Estimates, from a fitted model

Columns: ML-estimated hardness [GPa]; ML-estimated mean atomic volume [Å³ per atom]
Pt₅S₄: 6.5 16.63
HfNbTaTiVC₄.₈O₀.₂: 27.9 10.98
AuAl₂Y (Cmcm): 5.0 19.22
TaPtEr (Im-3m): 6.0 19.69
Nb1.57Co1.43: 11.9 14.16
P₃O₄: 3.60 15.44
TaB4: 28.3 8.25
CuCeCsSe₃: 1.69 29.9